Machine-learning estimates, not calculations

an orthorhombic NiGe(101)/rhombohedral Y6WO12(11-20) stack was studied in surrogate r2SCAN+rVV10 (remark: this method failed a lab check: work of separation), where its work of separation (WoS) equals 1.08 J/m2.